Machine-learning estimates (not first-principles results).

tetragonal ordered SnTe₀.₂S₀.₈(001) (#87) was studied in ML-r²SCAN, where its VBM depth below vacuum equals 4.4 eV.
Within ML-r²SCAN, tetragonal ZnIn₇Sn₄Rh₄ (#129) is found to have a predicted bandgap of 0.0 eV.
Within ML-r²SCAN, melt-quenched amorphous strontium-iron-silicon-boron (52 at.% Sr, 22 at.% Fe, 5 at.% Si and 21 at.% B) (remark: a learned potential made the glass; the modulus is about 15% above a fully relaxed glass's) is found to have a modulus of elasticity in tension of 25 GPa.
Within ML-r2SCAN+rVV10, tetragonal BaY₂Te₄ (#122) is found to have an effective mass of a hole (m*_h) of 0.6 m_0.
tetragonal MoTeO₆(101) (#140) was studied in ML-RPBE, where its RPBE adsorption energy of N equals 2.1 eV.
Within ML-DD-RSH-CAM, a selenium-site vacancy in monoclinic Al₇InFe₄Se₁₆ (#9) (remark: further charges may be stable) is found to have a (1+/0) donor level above the valence band of 1.1 eV.
Within ML-r2SCAN+rVV10, bilayer CdCl₂ (space group 164) (remark: this method failed a lab check) is found to have a work of separation W_sep of 0.18 J/m^2.
tetragonal ordered Hf₀.₅Ti₀.₅O₂ (#113) (300 K) was studied in ML-r²SCAN, where its κ_L (isotopically pure) equals 4 W/(m K).
NaTaO3/LaScO3 on GdScO3(001) was studied in an ML model of a dielectric-dependent hybrid+SOC (remark: this method failed a lab check), where its VBO (NaTaO₃ − LaScO₃) equals -0.2 eV.
monoclinic CdAlSiAs₃ (#4) was studied in ML-r2SCAN+rVV10, where its shear modulus of elasticity equals 37 GPa.
rhombohedral TlBiTe₂(0001)/TiO₂(101) (I4₁/amd) was studied in ML-r2SCAN+rVV10 with HSE06 band edges, where its VBO (TlBiTe₂ − TiO₂) equals 3.5 eV.
Within ML-r²SCAN, rhombohedral Y₃Mg₂SbS₈ (#166) (300 K) is found to have a κ_L (isotopically pure) of 4 W/(m K).